{"formula": "amorphous Si56La35Zr9 oxynitride with 20% N", "xc": "ML-r2SCAN meta-GGA", "remark": "a learned potential made the glass", "zero-frequency dielectric constant": 14.0}
{"formula": "a-B0.49Si0.27Al0.15Sr0.09O1.59", "xc": "ML-r2SCAN meta-GGA", "remark": "a learned potential made the glass", "zero-frequency dielectric constant": 5.03}
{"formula": "a-Nb0.7Ge0.17Ga0.13O2.285", "xc": "ML-r2SCAN meta-GGA", "remark": "a learned potential made the glass", "zero-frequency dielectric constant": 16.8}
{"formula": "a-SiCaOxNy (Si:Ca = 83:17, O:N = 28:72)", "xc": "ML-r2SCAN meta-GGA", "remark": "a learned potential made the glass", "zero-frequency dielectric constant": 9.1}
{"formula": "a-Ta0.46Al0.21Ti0.2Si0.13O2.125", "xc": "ML-r2SCAN meta-GGA", "remark": "a learned potential made the glass", "zero-frequency dielectric constant": 14.0}
{"formula": "amorphous Ta91Bi9 oxynitride with 24% N", "xc": "ML-r2SCAN meta-GGA", "remark": "a learned potential made the glass", "zero-frequency dielectric constant": 23.8}
{"formula": "a-Al0.35La0.31Si0.2Sr0.14O1.53", "xc": "ML-r2SCAN meta-GGA", "remark": "a learned potential made the glass", "zero-frequency dielectric constant": 13.0}
{"formula": "a-Ge0.46Ta0.45Mg0.09O2.135", "xc": "ML-r2SCAN meta-GGA", "remark": "a learned potential made the glass", "zero-frequency dielectric constant": 11.5}
{"formula": "amorphous Te51Hf49 oxide", "xc": "ML-r2SCAN meta-GGA", "remark": "a learned potential made the glass", "zero-frequency dielectric constant": 16.9}
{"formula": "a-In0.07As0.37Sb0.2S0.36", "xc": "ML-r2SCAN meta-GGA", "remark": "a learned potential made the glass", "zero-frequency dielectric constant": 20.7}
{"formula": "62Bi2O3–38Ta2O5 glass (mol%)", "xc": "ML-r2SCAN meta-GGA", "remark": "a learned potential made the glass", "zero-frequency dielectric constant": 26.7}
{"formula": "a-AlLaHfNbOxNy (Al:La:Hf:Nb = 65:12:12:11, O:N = 55:45)", "xc": "ML-r2SCAN meta-GGA", "remark": "a learned potential made the glass", "zero-frequency dielectric constant": 15.6}
{"formula": "a-Si0.18As0.17Se0.65", "xc": "ML-r2SCAN meta-GGA", "remark": "a learned potential made the glass", "zero-frequency dielectric constant": 7.34}
{"formula": "amorphous Si87Hf13 oxynitride with 53% N", "xc": "ML-r2SCAN meta-GGA", "remark": "a learned potential made the glass", "zero-frequency dielectric constant": 7.9}
{"formula": "a-Ti0.62Ta0.27Si0.11O2.135", "xc": "ML-r2SCAN meta-GGA", "remark": "a learned potential made the glass", "zero-frequency dielectric constant": 21.2}
{"formula": "a-TaOxNy (O:N = 54:46)", "xc": "ML-r2SCAN meta-GGA", "remark": "a learned potential made the glass", "zero-frequency dielectric constant": 25.7}
{"formula": "a-Ge0.07Sb0.12Se0.81", "xc": "ML-r2SCAN meta-GGA", "remark": "a learned potential made the glass", "zero-frequency dielectric constant": 12.3}
{"formula": "a-Si0.66Ga0.2Al0.14O1.83", "xc": "ML-r2SCAN meta-GGA", "remark": "a learned potential made the glass", "zero-frequency dielectric constant": 5.08}
{"formula": "a-Si0.42Te0.58", "xc": "ML-r2SCAN meta-GGA", "remark": "a learned potential made the glass", "zero-frequency dielectric constant": 10.9}
{"formula": "amorphous Si54Ni38Y8 oxynitride with 32% N", "xc": "ML-r2SCAN meta-GGA", "remark": "a learned potential made the glass", "zero-frequency dielectric constant": 9.0}
{"formula": "a-HfWOxNy (Hf:W = 77:23, O:N = 50:50)", "xc": "ML-r2SCAN meta-GGA", "remark": "a learned potential made the glass", "zero-frequency dielectric constant": 23.6}
{"formula": "a-Ga0.47Zn0.4Hf0.13O1.365", "xc": "ML-r2SCAN meta-GGA", "remark": "a learned potential made the glass", "zero-frequency dielectric constant": 13.2}
{"formula": "amorphous Sc76Ge19La5 oxide", "xc": "ML-r2SCAN meta-GGA", "remark": "a learned potential made the glass", "zero-frequency dielectric constant": 17.7}
{"formula": "a-La0.4Si0.34C0.26 (density 2.568 g/cm³)", "xc": "ML-r2SCAN meta-GGA", "remark": "a learned potential made the glass", "zero-frequency dielectric constant": 19.2}